Surrogate-model predictions

Formula & Case & Functional & Result \\
\hline
LaAlO3 & +2 state of Nb in interstitial configuration, rhombohedral & ML-estimated r2SCAN & rate-limiting migration barrier 1.84 eV \\
4H-SiC & interstitial H next to an extra, interstitial Li atom & ML-predicted HSE06 & binding energy with the Fermi level at the valence band's top 0.1 eV \\